Surrogate-model predictions

With ML-estimated r2SCAN+rVV10, we obtain for Ca(110) covered by SrPd<sub>2</sub>(111) a W<sub>sep</sub> of 1.8 J/m².
With ML-estimated r2SCAN+rVV10, we obtain for TiAl(101) covered by Cu(111) a W<sub>sep</sub> of 3.5 J/m².
Calculations on Fm-3m InTe(110) on Pm-3m Ca3SnO(110) with ML-estimated r2SCAN+rVV10 (remark: this method failed a lab check: work of separation) yield a W<sub>sep</sub> of 1.2 J/m².
With ML-estimated r2SCAN+rVV10, we obtain for ZnSnF<sub>6</sub>(01-12) covered by Tl(10-10) (remark: this method failed a lab check: work of separation) a W<sub>sep</sub> of 0.6 J/m².